According to ML-r²SCAN+rVV10, cubic AlAs(100)/cubic AgI(100), fit 2 (remark: this method failed a lab check) has an ideal work of separation of 1.3 J/m^2.
At the ML-r²SCAN+rVV10 level, hexagonal TaS2(0001)/cubic CsPbCl3(100) (remark: this method failed a lab check) shows an ideal work of separation of 0.3 J/m^2.
According to ML-r²SCAN+rVV10, P4/nmm BaHCl(001) on F-43m GaP(110) (remark: this method failed a lab check) has an ideal work of separation of 0.2 J/m^2.
At the ML-r²SCAN+rVV10 level, monoclinic La2Si2O7(011)/cubic BaSnO3(110), fit 2 (remark: this method failed a lab check) shows an ideal work of separation of 1.1 J/m^2.
According to ML-r²SCAN+rVV10, cubic MgSe(100)/trigonal Hf2N2S(0001) (remark: this method failed a lab check) has an ideal work of separation of 0.9 J/m^2.
According to ML-r²SCAN+rVV10, orthorhombic Ni2Si(100)/cubic FeNi3(110) (remark: this method failed a lab check) has an ideal work of separation of 4.8 J/m^2.
At the ML-r²SCAN+rVV10 level, monoclinic NbTe2(20-1)/trigonal Nd2O3(0001), fit 2 (remark: this method failed a lab check) shows an ideal work of separation of 0.4 J/m^2.
According to ML-r²SCAN+rVV10, I4/mcm Zr2Ni(110) on Fm-3m SrSe(100) (remark: this method failed a lab check) has an ideal work of separation of 1.2 J/m^2.
According to ML-r²SCAN+rVV10, tetragonal IrO2(110)/rhombohedral Bi(01-12) (remark: this method failed a lab check) has an ideal work of separation of 1.7 J/m^2.
At the ML-r²SCAN+rVV10 level, orthorhombic BaTiO3(100)/orthorhombic BiTi8O7(010) (remark: this method failed a lab check) shows an ideal work of separation of 2.4 J/m^2.
According to ML-r²SCAN+rVV10, orthorhombic SrBi2Ta2O9(100)/cubic Sc2O3(110) (remark: this method failed a lab check) has an ideal work of separation of 1.6 J/m^2.
At the ML-r²SCAN+rVV10 level, tetragonal GeO2(110)/cubic CaO(100) (remark: this method failed a lab check) shows an ideal work of separation of 0.5 J/m^2.
According to ML-r²SCAN+rVV10, orthorhombic MoO3(100)/cubic Ge(111) (remark: this method failed a lab check) has an ideal work of separation of 1.0 J/m^2.
At the ML-r²SCAN+rVV10 level, cubic PdGa(110)/monoclinic TlAsS2(001) (remark: this method failed a lab check) shows an ideal work of separation of 0.9 J/m^2.
At the ML-r²SCAN+rVV10 level, cubic GaAs(110)/hexagonal BaTiSi3O9(0001) (remark: this method failed a lab check) shows an ideal work of separation of 1.1 J/m^2.
At the ML-r²SCAN+rVV10 level, cubic Li2Te(110)/tetragonal CuGaS2(110) (remark: this method failed a lab check) shows an ideal work of separation of 0.5 J/m^2.
According to ML-r²SCAN+rVV10, HfO2(100) [Pca21]/orthorhombic FeSe2(010) (remark: this method failed a lab check) has an ideal work of separation of 0.9 J/m^2.
According to ML-r²SCAN+rVV10, R-3c RhF3(0001) on P42/mnm TiO2(101) (remark: this method failed a lab check) has an ideal work of separation of 2.1 J/m^2.
At the ML-r²SCAN+rVV10 level, Fm-3m LiCl(100) on P4mm BaTiO3(110) (remark: this method failed a lab check) shows an ideal work of separation of 0.7 J/m^2.
According to ML-r²SCAN+rVV10, F-43m ErNiSb(110) on P-4m2 AlInP2(112) [zincblende (110)] (remark: this method failed a lab check) has an ideal work of separation of 1.6 J/m^2.
At the ML-r²SCAN+rVV10 level, cubic Ag(100)/cubic Fe(110) (remark: this method failed a lab check) shows an ideal work of separation of 2.9 J/m^2.
According to ML-r²SCAN+rVV10, tetragonal CuAu(001)/cubic CdSe(110) (remark: this method failed a lab check) has an ideal work of separation of 1.5 J/m^2.
According to ML-r²SCAN+rVV10, Fd-3m YRh2(111) on P-62m CaAgAs(10-10) (remark: this method failed a lab check) has an ideal work of separation of 2.8 J/m^2.
According to ML-r²SCAN+rVV10, orthorhombic Sr2Ta2O7(010)/orthorhombic RuSb2(110) (remark: this method failed a lab check) has an ideal work of separation of 0.4 J/m^2.